Estimates, from a fitted model

Columns: ML-estimated C12 [GPa]; ML-estimated formation enthalpy [eV/atom]; ML-estimated thermal conductivity κ [W/(m K)]
Re3P7: 100 -0.47 18
Sn₂CeGe₂: 49.3 -0.47 19
antimony pentafluoride: 6.3 -2.26 2.6
Dy₅Ti₄PS₁₈: 43.2 -1.73 1.0
Pr₂₁Fe₈Bi₇N₁₂: 55 -1.08 1.5
RbOs₁₃: 195 0.10 37
HoPS4: 19.1 -1.21 2.0
BiO: 73 -1.03 17
Mo3Sb6.6Te0.4: 74 -0.11 4.3
Mo₅P₄ (P4₁2₁2, no. 92): 146 -0.58 19
Tl₀.₇₅Hg₀.₂₅: 37.1 -0.02 30
CuGeF₆: 11.0 -2.39 3.2
MoNbTi: 133 -0.12 28
RbCl₀.₇₉I₀.₂₁: 5.8 -2.12 1.8
Mo₀.₈₇V₀.₁₃: 163 -0.07 120
Ir0.99Ru0.01P3: 101 -0.71 34